Within an ML model of a learned potential, amorphous Si83Y10Ti7 oxynitride with 20% N is found to have a density of 2.75 g cm⁻³. Within an ML model of a learned potential, a-Ga6Sb56Se38 is found to have a density of 5.61 g cm⁻³. amorphous Al63La26Si11 oxide was studied in an ML model of a learned potential, where its density equals 3.93 g cm⁻³. a-Si0.62Y0.38O0.905N0.603 was studied in an ML model of a learned potential, where its density equals 3.81 g cm⁻³. amorphous 63SiO2·20.7SrO·8.7Al2O3·7.6TiO2 was studied in an ML model of a learned potential, where its density equals 2.81 g cm⁻³. a-Ge24As20S56 was studied in an ML model of a learned potential, where its density equals 2.98 g cm⁻³. Within an ML model of a learned potential, amorphous 77.4SiO2·16.1Al2O3·3La2O3·3.6TiO2 is found to have a density of 2.52 g cm⁻³. a-As20Te10Se70 was studied in an ML model of a learned potential, where its density equals 4.39 g cm⁻³. Within an ML model of a learned potential, amorphous 82.4SiO2·11.2Al2O3·3.5Sc2O3·2.9La2O3 is found to have a density of 2.56 g cm⁻³. amorphous Si98Y2 oxide was studied in an ML model of a learned potential, where its density equals 2.23 g cm⁻³. amorphous Si22Sb13Te65 was studied in an ML model of a learned potential, where its density equals 4.79 g cm⁻³. Within an ML model of a learned potential, a-Si0.71Sc0.19Mg0.1O0.979N0.551 is found to have a density of 2.86 g cm⁻³. Within an ML model of a learned potential, amorphous 63.2SiO2·11.7Sc2O3·19.9TiO2·5.3Ta2O5 is found to have a density of 3.18 g cm⁻³. Within an ML model of a learned potential, a-Ga10Sb9Se81 is found to have a density of 4.52 g cm⁻³. Within an ML model of a learned potential, a-Si0.57Y0.39Sc0.04O0.968N0.545 is found to have a density of 3.86 g cm⁻³. amorphous Ge24Te76 was studied in an ML model of a learned potential, where its density equals 5.34 g cm⁻³. Within an ML model of a learned potential, a-Ge20Si11Te16Se53 is found to have a density of 4.00 g cm⁻³. a-Si14Se86 was studied in an ML model of a learned potential, where its density equals 3.67 g cm⁻³. Within an ML model of a learned potential, amorphous Sb20Ge19Se61 is found to have a density of 4.65 g cm⁻³. a-Mg0.46Al0.27Si0.19Ta0.08O0.913N0.355 was studied in an ML model of a learned potential, where its density equals 3.52 g cm⁻³. a-Ge23Te57S20 was studied in an ML model of a learned potential, where its density equals 4.72 g cm⁻³. a-As48Se7S45 was studied in an ML model of a learned potential, where its density equals 3.33 g cm⁻³. amorphous 81SiO2·13.1Ta2O5·6Y2O3 was studied in an ML model of a learned potential, where its density equals 3.57 g cm⁻³. amorphous 60SiO2·29SrO·11MgO was studied in an ML model of a learned potential, where its density equals 3.08 g cm⁻³. a-Si0.73Sc0.2La0.07O1.573N0.194 was studied in an ML model of a learned potential, where its density equals 2.90 g cm⁻³. Within an ML model of a learned potential, amorphous Si14Sb14Ge6Se47S19 is found to have a density of 3.65 g cm⁻³. a-Si41As11Te48 was studied in an ML model of a learned potential, where its density equals 4.19 g cm⁻³. Within an ML model of a learned potential, amorphous Si55Al28Mo17 oxide is found to have a density of 2.64 g cm⁻³. a-Ga17Ge24Te45Se14 was studied in an ML model of a learned potential, where its density equals 5.12 g cm⁻³. a-Si0.88Ta0.12O1.052N0.672 was studied in an ML model of a learned potential, where its density equals 3.38 g cm⁻³. Within an ML model of a learned potential, a-Ge9As20S71 is found to have a density of 2.57 g cm⁻³. amorphous 32.6La2O3·61.1SiO2·6.2Al2O3 was studied in an ML model of a learned potential, where its density equals 4.48 g cm⁻³.